# ML estimates for real and hypothetical materials

Q: What does ML-r2SCAN+rVV10 give for glassy Al<sub>0.92</sub>Si<sub>0.05</sub>Zr<sub>0.03</sub>O<sub>x</sub> (remark: a learned potential made the glass)?
A: The per-atom formation energy is -3.22 eV per atom.